Within ML-DFT-r2SCAN, hexagonal V4SnGeAs2 in P-6m2 is found to have a plasma energy of 2.0 eV. a film of ScCo on AlN (10-10) was studied in ML-DFT-r2SCAN, where its specific interface energy γi equals 1.7 J/m2. monoclinic FrSF5 in P2_1/m was studied in ML-DFT-HSE06, where its predicted E_gap equals 6.7 eV. Within ML-HSE06+SOC, the In0.3125Al0.6875As/CdSe0.9375Te0.0625 heterojunction, coherently strained to (001)-oriented In0.75Al0.25As (remark: this method failed a lab check) is found to have a VBO (first layer relative to the second layer) of 0.5 eV. rhombohedral Sc2GaC in R-3m was studied in ML-DFT-r2SCAN, where its predicted E_gap equals 0.0 eV. Li at the Hg position (Li_Hg) in tetragonal MgHgTe2 in I-42d (defect formation energy minimized over growth conditions) was studied in ML-r2SCAN+rVV10 with HSE06 band edges (remark: further charges may be stable), where its formation energy (EF = Eg/2) equals 0.2 eV. Within ML-r2SCAN+rVV10 with HSE06 band edges, SrSe (100) on a SrCaGe (001) substrate is found to have a VBO (film relative to the substrate) of -2.5 eV. Within ML-DFT-r2SCAN, Cs2Ba2(CO3)3 in I213 (remark: without LO-TO splitting) is found to have a highest phonon wavenumber at q = 0 (without LO–TO splitting) of 1490 cm⁻¹.